# Estimates from a network trained on simulations for materials that may not exist (not calculations)

ML-r2SCAN gives the neutral V_N defect in hafnium carbodiimide (P4₂/mnm, no. 136) (N-rich) a formation enthalpy of 2.87 eV.
ML-HSE06 gives a neutral S vacancy in Ag2MgSiS4 (Pmn21) (S-rich) a formation enthalpy of 2.63 eV.
ML-r2SCAN+U gives the neutral V_O defect in MnFe₃In₃RhO₁₂ (P6₃/mmc, no. 194) (O-rich) a formation enthalpy of 3.50 eV.
ML-r2SCAN gives the neutral V_Mg defect in MgCuAuGa (F4̄3m, no. 216) (Mg-rich) a formation enthalpy of 0.38 eV.
ML-r2SCAN gives a neutral Pt vacancy in Pt5Al2 (Cccm) (Pt-rich) a formation enthalpy of 0.93 eV.
ML-r2SCAN+rVV10 gives a neutral Sn vacancy in Sn5S7 (R3) (Sn-rich) a formation enthalpy of 0.91 eV.
ML-r2SCAN gives a neutral Co vacancy in CoNi3Pt2 (R3m) (Co-rich) a formation enthalpy of 1.46 eV.
ML-r2SCAN predicts that a neutral N vacancy in La2CoNi4PN2 (P4mm) (N-rich) has a formation enthalpy of 1.73 eV.
ML-r2SCAN gives a neutral S vacancy in Nb5Cu17Te3S18 (P312) (S-rich) a formation enthalpy of 3.65 eV.
ML-r2SCAN+rVV10 gives the neutral V_Sr defect in SrCaZn₄As₈ (P1̄, no. 2) (Sr-rich) a formation enthalpy of 4.50 eV.
ML-r2SCAN gives the neutral V_Ni defect in Tl₂Ni₃S₄ (Fmmm, no. 69) (Ni-rich) a formation enthalpy of 1.29 eV.
ML-r2SCAN gives the neutral V_P defect in Li₃₂Hf₁₆AsP₃₁ (P3m1, no. 156) (P-rich) a formation enthalpy of 2.98 eV.